Estimates for ideal, clean interfaces

## Ti₃AlC(100)/Ti₃Al(101̄0)
estimated r2SCAN+rVV10 results
work per unit area to separate the interface into two free surfaces: 3.9 J/m2

## P-6m2 NbN(10-12) on Fdd2 Y3Ge5(001)
estimated r2SCAN+rVV10 results
work per unit area to separate the interface into two free surfaces: 3.25 J/m2

## LiGa(111)/Zn(0001)
estimated r2SCAN+rVV10 results
work per unit area to separate the interface into two free surfaces: 1.16 J/m2

## TiSi₂(010) (Fddd)/Dy(0001)
estimated r2SCAN+rVV10 results
work per unit area to separate the interface into two free surfaces: 2.92 J/m2

## TaSb₂(201̄)/RbF(100)
estimated r2SCAN+rVV10 results
remark: this method failed a lab check: work of separation
work per unit area to separate the interface into two free surfaces: 0.23 J/m2

## CuSe₂(010)/PbSe(100)
estimated r2SCAN+rVV10 results
remark: this method failed a lab check: work of separation
work per unit area to separate the interface into two free surfaces: 0.41 J/m2

## MgO₂H₂(0001)/CaTiO₃(001)
estimated r2SCAN+rVV10 results
work per unit area to separate the interface into two free surfaces: 0.54 J/m2

## V₂C(010)/Ge(110)
estimated r2SCAN+rVV10 results
remark: this method failed a lab check: work of separation
work per unit area to separate the interface into two free surfaces: 3.33 J/m2

## P63/mmc BN(0001) on C2/c LaNbO4(110)
estimated r2SCAN+rVV10 results
work per unit area to separate the interface into two free surfaces: 0.38 J/m2

## Co₂MnGa(111)/V₃Ge(111)
estimated r2SCAN+rVV10 results
work per unit area to separate the interface into two free surfaces: 5.64 J/m2

## HoRh(111)/Na(110)
estimated r2SCAN+rVV10 results
work per unit area to separate the interface into two free surfaces: 1.27 J/m2

## LaB₆(111)/Ta₂AlC(0001)
estimated r2SCAN+rVV10 results
work per unit area to separate the interface into two free surfaces: 3.9 J/m2

## LaZn₅(112̄1)/Mo₃B₂(100)
estimated r2SCAN+rVV10 results
work per unit area to separate the interface into two free surfaces: 3.49 J/m2

## SrMg(110)/LaMg₃(110)
estimated r2SCAN+rVV10 results
work per unit area to separate the interface into two free surfaces: 1.29 J/m2

## Nb(100)/LaZn(110)
estimated r2SCAN+rVV10 results
work per unit area to separate the interface into two free surfaces: 2.78 J/m2

## ScPt₃(100)/LaTaO₄(001)
estimated r2SCAN+rVV10 results
remark: this method failed a lab check: work of separation
work per unit area to separate the interface into two free surfaces: 1.41 J/m2

## I4/mmm SrGa4(112) on P3m1 CuScS2(11-20)
estimated r2SCAN+rVV10 results
remark: this method failed a lab check: work of separation
work per unit area to separate the interface into two free surfaces: 1.05 J/m2

## Im-3m Nb(110) on P42/mnm MoO2(100)
estimated r2SCAN+rVV10 results
work per unit area to separate the interface into two free surfaces: 3.31 J/m2

## Pm-3m ScAl3(100) on Fm-3m Ca(100)
estimated r2SCAN+rVV10 results
work per unit area to separate the interface into two free surfaces: 1.76 J/m2

## Fd-3m ZrMo2(110) on Im-3m Nb(110)
estimated r2SCAN+rVV10 results
work per unit area to separate the interface into two free surfaces: 4.38 J/m2

## GeSe(001)/SiGe(110)
estimated r2SCAN+rVV10 results
work per unit area to separate the interface into two free surfaces: 1.27 J/m2

## Pnnm CaCl2(010) on Fm-3m CaO(100)
estimated r2SCAN+rVV10 results
work per unit area to separate the interface into two free surfaces: 0.27 J/m2

## Ga(111)/LaMg(100)
estimated r2SCAN+rVV10 results
work per unit area to separate the interface into two free surfaces: 2.72 J/m2

## R-3m Sb(0001) on I4/mmm Sr4P2O(101)
estimated r2SCAN+rVV10 results
remark: this method failed a lab check: work of separation
work per unit area to separate the interface into two free surfaces: 0.55 J/m2

## YPt₃(100)/NbB(111)
estimated r2SCAN+rVV10 results
work per unit area to separate the interface into two free surfaces: 4.76 J/m2

## Pd(001) coating on Sb₂O₃(100) (valentinite type)
estimated r2SCAN+rVV10 results
remark: this method failed a lab check: a work of adhesion's change between two substrates
reversible work per unit area to separate the interface into two free surfaces: 0.93 J/m2

## TaTe₄(110)/CdTe(110)
estimated r2SCAN+rVV10 results
remark: this method failed a lab check: work of separation
work per unit area to separate the interface into two free surfaces: 0.23 J/m2

## Fm-3m NdTe(100) on Fm-3m Ar(111)
estimated r2SCAN+rVV10 results
remark: this method failed a lab check: work of separation
work per unit area to separate the interface into two free surfaces: 0.14 J/m2

## HfB₂(101̄1)/RuAl₂(001)
estimated r2SCAN+rVV10 results
remark: this method failed a lab check: work of separation
work per unit area to separate the interface into two free surfaces: 3.19 J/m2

## TiIr₃(111)/YIr₂(111)
estimated r2SCAN+rVV10 results
work per unit area to separate the interface into two free surfaces: 4.6 J/m2

## I-42d CaGeN2(100) on P-3m1 SrMg2N2(10-11)
estimated r2SCAN+rVV10 results
work per unit area to separate the interface into two free surfaces: 1.29 J/m2

## Hf₅Si₃(101̄0)/ScGe₂(021)
estimated r2SCAN+rVV10 results
work per unit area to separate the interface into two free surfaces: 3.31 J/m2